The following values are all machine-learning estimates of the named functional's results, rather than calculations or measurements. Some random noise has been added.

The predicted neutral-pair binding energy (positive when the pair is more stable than its separate neutral parts) for a single Hf atom replacing Ge with B on the Si sublattice as its nearest neighbour in SiGe, ordered as zinc blende (the real alloy is random), using ML-HSE06, is about 1.0 eV.
For reference, the ML-r2SCAN+rVV10 work of separation after relaxation for Au(111) bonded to Ti-ended PbTiO3(100) (tetragonal perovskite structure) with 1/4 ML of O in between (remark: this method failed a lab check: a work of adhesion's change between two substrates) is 1.20 J/m².
Within ML-r2SCAN, the best-site segregation energy (interface minus semiconductor interior) for the C_i defect where TaB2 meets SiGe(110) (remark: an idealized interface) comes to about -2.53 eV.
The value we adopt for the ML-r2SCAN+rVV10 relaxed film-substrate work of separation of Mo(110) in contact with ZrC(110) (rock salt structure) across an interface containing 8.0 atoms/nm² of N (remark: this method has passed no lab check, and failed one on pairs that react) is 4.26 J/m².
What does ML-r2SCAN+rVV10 give for the separation energy per unit area (after relaxation, impurity kept on the side that minimizes the energy) of the Au(001)-on-NaF(001) (rock salt structure) interface carrying 11.5 P atoms per square nanometre (remark: this method failed a lab check: a work of adhesion's change between two substrates)? about 0.3 J/m2.
Property: association energy (energy released on pairing, with all species neutral); system: an interstitial Hf atom and interstitial Ni on neighbouring sites in BAs (F-43m); ML-HSE06 value: 1.2 eV.
For the total vacancy-dopant binding energy of a monovacancy with one Al and one Sb substituted in its first shell in silicon (remark: all defects neutral), ML-HSE06 yields 2.85 eV.
In ML-HSE06, the pair binding energy associated with a complex of substitutional Pt on the Ge site and the Ge monovacancy at nearest-neighbour separation in Ge (Fd-3m) (remark: all defects neutral) is 1.58 eV.
Entry for Cu2O (Pn-3m) with a single Cr atom replacing Cu sitting right next to interstitial vanadium: ML-HSE06 binding energy (cost of moving the two defects far apart, all species neutral) = 1.5 eV.
Result for a vacancy left by a missing Mo atom with one Al atom adsorbed on the sheet as its nearest neighbour in monolayer MoS2, ML-HSE06 level, defect binding energy (pair and separate parts all uncharged, positive means bound): 5.5 eV.
